## monoclinic As$_{2}$HKO$_{6}$ [P2$_{1}$/c]
ML-r2SCAN meta-GGA results
formation energy: -1.43 eV atom⁻¹

## Sc3V2Fe4Br24 [Cm]
ML-r2SCAN+U+rVV10 results
CBM effective mass: 15.8 m0

## orthorhombic Au$_{6}$Mg$_{5}$Pd [Immm]
ML-r2SCAN meta-GGA results
rigidity modulus: 31.2 GPa

## trigonal AlO$_{6}$PbSb [P$\bar{3}$1c]
ML-r2SCAN+U results
CBM effective mass: 0.237 m0

## monoclinic Nd$_{2}$O$_{9}$Tb$_{4}$ [C2/m]
ML-r2SCAN meta-GGA results
formation energy: -3.77 eV atom⁻¹

## trigonal Bi$_{8}$Ni$_{3}$Tc$_{3}$ [P$\bar{3}$m1]
ML-r2SCAN+D4 results
bulk modulus B$_{0}$: 59 GPa

## rhombohedral CN$_{3}$Ti$_{5}$ [R3]
ML-GGA-PBEsol results
predicted bandgap energy: 0.00 eV

## orthorhombic Ni$_{4}$Si$_{5}$Zr$_{2}$ [Ibam], (101)-oriented surface
ML-r2SCAN meta-GGA results
workfunction: 4.47 eV

## Lu$_{0.66}$Ti$_{0.34}$O$_{1.67}$ glass
ML-r2SCAN+rVV10 results
remark: a learned potential made the glass
energy of formation from the elements: -3.64 eV atom⁻¹

## Si$_{0.74}$Al$_{0.16}$Y$_{0.1}$O$_{1.87}$ glass
an ML model of a learned potential results
specific mass: 2.53 g/cm3

## Se$_{0.49}$Ge$_{0.28}$S$_{0.23}$ glass
ML-r2SCAN+rVV10 results
remark: a learned potential made the glass
energy of formation from the elements: -0.19 eV atom⁻¹

## crystalline CdSr on a zirconia substrate
ML-r2SCAN meta-GGA results
remark: a learned potential made the glass; this method failed a lab check
Φ$_{m}$,eff: 3.49 eV

## monoclinic BaCrO$_{5}$Ta [C2/c]
ML-r2SCAN+U results
m$_{h}$: 5.3 m0

## Na2VF5 [P4/mmm]
ML-HSE06 hybrid DFT results
predicted bandgap energy: 3.81 eV

## Sc2GeO5 [C2/c], (20-1) surface
an ML model of the study of adsorption in HSE06 (starting from r2SCAN's structures) results
OH adsorption energy (HSE06): 1.92 eV

## Te$_{0.59}$S$_{0.35}$Ge$_{0.06}$ glass
ML-r2SCAN+rVV10 results
remark: a learned potential made the glass
energy of formation from the elements: 0.06 eV atom⁻¹